Q: What does ML-r2SCAN+U give for Mg6 Mn5 Ni4 O20 [#5]?
A: The hole mass is 6.8 m_e.

Q: What does ML-r²SCAN give for F12 K4 La2 Li1 Na1 [#12]?
A: The hole mass is 14.4 m_e.

Q: What does ML-r2SCAN+rVV10 give for C20H20N4 [#2]?
A: The hole mass is 5.1 m_e.

Q: What does ML-r²SCAN give for RbTaMoO6 [Imma]?
A: The hole mass is 2.39 m_e.

Task: estimate the ML-r²SCAN result for SrWON2 [Amm2].
Answer: hole mass 0.89 m_e

Q: What does ML-HSE06 with spin-orbit coupling where it matters, averaged at 300 K, over all directions give for Cd5 Ge5 S10 Se4 Te6 Zn10 [#3] (carriers: holes)?
A: The mean hole mass in HSE06 is 0.49 mₑ.

Q: What does ML-r²SCAN give for Bi3 Ir2 O16 Sr2 Ta1 [#9]?
A: The hole mass is 7.2 m_e.

Task: estimate the ML-r2SCAN+U result for Al1 F5 Zn1 [#15].
Answer: hole mass 4.6 m_e

Task: estimate the ML-r²SCAN result for Ba1 S3 Zn2 [#9].
Answer: hole mass 1.06 m_e

Task: estimate the ML-r2SCAN+rVV10 result for As1 In2 P1 Sr1 [#164].
Answer: hole mass 0.219 m_e

Q: What does ML-r²SCAN give for Sc2Sn15B3N25 [Pbam]?
A: The hole mass is 1.73 m_e.

Task: estimate the ML-r²SCAN result for Br1 K3 S1 [#146].
Answer: hole mass 14.4 m_e